Output of a DFT surrogate for real and hypothetical materials (not calculations).

Ba2RhSbO6 [P2_1/c, No. 14]; ML-DFT-HSE06; electronic permittivity 5.06
Na3B7O12 [F-43c]; ML-r2SCANh (remark: without LO-TO splitting); highest zone-center phonon frequency 1433 cm⁻¹
β-(Al0.375Ga0.625)2O3/β-Al0.75In0.5Ga0.75O3 heterostructure, coherently strained to (010)-oriented β-Al0.25Ga1.75O3; an ML model of a dielectric-dependent hybrid + SOC (remark: this method failed a lab check); hole barrier from the first layer into the second -0.05 eV
Pbcn magnesium niobate (100)/R-3c alumina (11-23) heterojunction; ML-r2SCAN+rVV10 with HSE06 band edges; valence offset (film less substrate) -0.97 eV
TaMo intermetallic [Pm-3m, No. 221], (110) slab; ML-RPBE; adsorption energy of OH by RPBE -1.35 eV
zirconium aluminum nickel germanide (Zr9Al3Ni5Ge2) [Cmcm, No. 63]; ML-DFT-r2SCAN; bulk modulus 136 GPa
a-AlSiOxNy (Al:Si = 78:22, O:N = 90:10); ML-r2SCAN with HSE06's shift (remark: a learned potential made the glass; this method failed a lab check); estimated Tauc gap 5.51 eV
Sr2LaCu2O7 [I4/mmm], neutral O vacancy, O-rich; ML-DFT-r2SCAN; formation energy 0.22 eV
a-Ge0.29As0.07Se0.64; ML-r2SCAN+D3 (remark: a learned potential made the glass); formation energy -0.15 eV/atom
a-SiMgOxNy (Si:Mg = 90:10, O:N = 50:50); ML-r2SCAN with HSE06's shift (remark: a learned potential made the glass; this method failed a lab check); estimated Tauc gap 5.14 eV
ordered ZrSe0.5S1.5 [C2/m, No. 12], P_{S}, growth conditions giving the lowest defect formation energy; ML-r2SCAN+rVV10 with HSE06 band edges (remark: further charges may be stable); formation energy with Fermi level in mid gap 1.57 eV
cadmium selenide/Zn0.0625Cd0.5625Mg0.375S0.375Te0.625 heterostructure, coherently strained to (001)-oriented Zn0.5Cd0.3125Mg0.1875Te; ML-HSE06 + SOC (remark: this method failed a lab check); hole barrier from the first layer into the second -0.23 eV